Estimates from a network trained on simulations for materials that may not exist.

Within ML-r2SCAN shifted to the HSE06 gap, Y₃PSe₆ (space group No. 36) is found to have a direct absorption coefficient at 589 nm of 1.9 per μm.

Mg₂Ge (space group No. 129) was studied in ML-r2SCAN, where its E_coh equals 2.66 eV/atom.

Mg₂CuCa (space group No. 11) was studied in ML-r2SCAN, where its average interband dielectric loss factor ε″ over the 800–2500 nm band equals 38.7.

Within ML-r2SCAN, Hf₃CaO₇ (space group No. 166) is found to have an electronic part of the polarisability (αel) of 16.4 Å³ per formula unit.

MoMgCsCl₆ (space group No. 149) was studied in ML-r2SCAN+U+rVV10 shifted to the HSE06 gap, where its static refractive index n(0) equals 1.72.

ScCd₂InTePb (space group No. 164) was studied in ML-r2SCAN, where its ħω_p,min equals 2.24 eV.

Within ML-r2SCAN shifted to the HSE06 gap, NiLi₂F₆ (space group No. 162) is found to have a refractive index n in the crystallographic c direction at λ = 589 nm of 1.80.

Y2V2O7 (space group Fd-3m) was studied in ML-HSE06, where its refractive index equals 2.34.

Zn₁₂RhCa₄ (space group No. 229) was studied in ML-r2SCAN, where its bare conduction-electron plasma energy Ep equals 4.29 eV.

SrTl2BiPtO7 (space group P212121) (at 300 K) was studied in ML-r2SCAN, where its lattice thermal conductivity including grain-boundary scattering (100 nm grains) equals 1.05 W/m·K.

Within ML-r2SCAN+U, SiRu₃O₂F₁₀ (space group No. 5) is found to have a volume per atom of 12.3 Å3/atom.

Within ML-r2SCAN, Y2Sc4S9 (space group Pnma) is found to have an elastic modulus c11 of 137 GPa.

Within ML-r2SCAN shifted to the HSE06 gap, MnCa₂As₂ (space group No. 36) is found to have a static refractive index n(0) of 2.91.

A Eu_Ba center in ordered BaS₀.₅Se₀.₅ (space group No. 115) (growth conditions giving the lowest defect formation energy) was studied in ML-r2SCAN+rVV10 with HSE06 band edges (remark: further charges may be stable), where its charge-state +1 formation energy (EF at the VB maximum) equals -0.83 eV.

SrNi(CN)4·5H2O (space group C2/m) was studied in ML-r2SCAN+rVV10 shifted to the HSE06 gap, where its refractive index n in the crystallographic c direction at λ = 589 nm equals 1.66.

BaCdO2 (space group P3121) was studied in ML-r2SCAN, where its maximum piezoelectric strain constant in shear equals 46 pC/N.

A Nb_W center in WS₂ (space group No. 194) (growth conditions giving the lowest defect formation energy) was studied in ML-r2SCAN+rVV10 with HSE06 band edges (remark: further charges may be stable), where its charge-state +2 formation energy (EF at the VB maximum) equals 1.53 eV.

Within ML-r2SCAN, Sr2CuAu (space group P21/m) is found to have a vt of 1.68 km/s.

Within ML-r2SCAN, Nb₃ScSe₆ (space group No. 193) is found to have a refractive index of 3.90.

BaGdF5 (space group C2/c) was studied in ML-r2SCAN+rVV10 and HSE06, where its intensity of the strongest IR band equals 383 km/mol.

Within ML-r2SCAN, Zn3Bi5Rh3SeS15 (space group Imma) is found to have a θD of 264 K.

Within ML-r2SCAN+rVV10, Sb₂ScSe₄ (space group No. 166) is found to have a width of the hyperbolic region of 0.001 eV.

Within ML-r2SCAN shifted to the HSE06 gap, NiTi₃O₇ (space group No. 160) is found to have a long-wavelength birefringence of 0.109.

Within ML-r2SCAN, In₁₆Cu₅Co₃ (space group No. 147) is found to have a total DOS at the Fermi energy of 0.368 per eV per atom.

A Ga_Zn center in ordered Cd₀.₅Zn₀.₅Te (space group No. 8) was studied in ML-HSE06 (remark: further charges may be stable), where its donor ionization energy (0/+1) equals 0.14 eV.

Within ML-r2SCAN with HSE06 band edges, the interface between PdSn₄ and SiGe(100) (remark: this method failed a lab check) is found to have a φBp of 0.26 eV.

As₄MnOSe₆ (space group No. 186) was studied in ML-r2SCAN shifted to the HSE06 gap, where its birefringence at a wavelength of 589 nm equals 0.88.

Within ML-r2SCAN+rVV10 shifted to the HSE06 gap, Ga₂Ti₂Ge₂Te₉ (space group No. 199) is found to have an ideal solar conversion efficiency of a 0.5 micron thick PV cell without phonon-assisted absorption of 25.2 %.

Within ML-r2SCAN+U+rVV10 shifted to the HSE06 gap, TbCs₂OCl₅ (space group No. 107) is found to have a static refractive index n(0) of 1.66.

NaCoF4 (space group P21/c) was studied in ML-r2SCAN+U shifted to the HSE06 gap, where its long-wavelength birefringence equals 0.068.

amorphous germanium-tellurium-selenium-sulfur (13 at.% Ge, 35 at.% Te, 34 at.% Se and 18 at.% S) was studied in ML-r2SCAN+rVV10 (remark: a learned potential made the glass), where its ⟨CN⟩ equals 2.3.

Within ML-r2SCAN, Sc3ZnCo7W4 (space group R-3) is found to have a P-wave velocity VP of 5.12 km/s.